Calculated results with some random noise added

Within approximate HSE06, a magnesium substitutional on silicon next to an aluminum substitutional on silicon (Mg_{Si}–Al_{Si}) in alpha-quartz SiO2 is found to have a binding energy (positive if they attract) (Fermi level at mid-gap) of -1.34 eV.
Within approximate HSE06, a zirconium substitutional on gallium next to a zinc substitutional on gallium (Zr_{Ga}–Zn_{Ga}) in beta-Ga2O3 (space group C2/m, no. 12) is found to have a binding energy (positive if they attract) (Zn_Ga(-1) + Zr_Ga(+1) → Zn_Ga–Zr_Ga(0)) of 0.7 eV.
La on Hf's site next to interstitial H in monoclinic HfO2 (space group P21/c) was studied in approximate HSE06, where its binding energy (positive if they attract) (La_Hf(-1) + H_i(+1) → La_Hf–H_i(0)) equals 0.58 eV.
Sc on Si's site next to interstitial O in 4H-SiC (space group P63mc) was studied in approximate HSE06, where its binding energy (positive if they attract) (Sc_Si(-1) + O_i(0) → Sc_Si–O_i(-1)) equals 0.87 eV.
Within approximate HSE06, a hafnium substitutional on zirconium next to a gallium substitutional on zirconium (Hf_{Zr}–Ga_{Zr}) in m-ZrO2 (remark: the host may rearrange around Ga_Zr–Hf_Zr(+1)) is found to have a transition level above valence band (+1/0) of 0.93 eV.
A zirconium substitutional on aluminum next to a carbon substitutional on nitrogen (Zr_{Al}–C_{N}) in wurtzite AlN was studied in approximate HSE06 (remark: C_N–Zr_Al(+4) may not be converged; C_N(+5) may not be converged), where its binding energy (positive if they attract) (Fermi level at the valence band's top) equals -1 eV.
Within approximate HSE06, manganese at an interstitial site next to a substitutional gallium dopant (Mn_{i}–Ga_{Si}) in c-Si is found to have a binding energy (positive if they attract) (Ga_Si(-1) + Mn_i(+2) → Ga_Si–Mn_i(+1)) of 1.35 eV.
Within approximate HSE06, hydrogen at an interstitial site next to a germanium substitutional on aluminum (H_{i}–Ge_{Al}) in α-Al2O3 (space group R-3c, no. 167) is found to have a binding energy (positive if they attract) (Ge_Al(+1) + H_i(-1) → Ge_Al–H_i(0)) of 1.58 eV.